BaZrF6 [P21/c] | ML-r2SCAN | electronic band gap at the r2SCAN level without SOC 7.24 eV
Na16Sn3GeS12O4 [P21/m, no. 11] | ML-r2SCAN | electronic band gap at the r2SCAN level without SOC 2.55 eV
CsHgSiS3 [C2, no. 5] | ML-r2SCAN | electronic band gap at the r2SCAN level without SOC 2.63 eV
Zn8Ag14S7I2Br14 [P-1, no. 2] | ML-r2SCAN | electronic band gap at the r2SCAN level without SOC 1.85 eV
Sn3GeSe4 [R3m, no. 160] | ML-r2SCAN | electronic band gap at the r2SCAN level without SOC 0.19 eV
Rb3La(PS4)2 [P-3m1, no. 164] | ML-r2SCAN | electronic band gap at the r2SCAN level without SOC 2.54 eV
Sr4Sn3PbS12 [Pm-3m] | ML-r2SCAN | electronic band gap at the r2SCAN level without SOC 0.19 eV
Cs2RbVO4 [P21/m, no. 11] | ML-r2SCAN | electronic band gap at the r2SCAN level without SOC 4.39 eV